In(SeO₃)Cl (Pbca, orthorhombic), oxygen vacancy defect (VO), in the growth environment that most promotes this defect by ML-r2SCAN with HSE06 band edges (remark: further charges may be stable) → formation energy with the Fermi level at midgap 1.30 eV
Fe6BeGa (I41/amd) by ML-r²SCAN (remark: without LO-TO splitting) → highest phonon wavenumber at q = 0 (without LO–TO splitting) 467 cm^-1
VCo3Ni6Pd (C2/m) by ML-r²SCAN → compression modulus 210 GPa
Sr₂GeO₄ (Fd-3m, cubic), (111) face, from the bulk band edges by ML-HSE → ionization potential 3.95 eV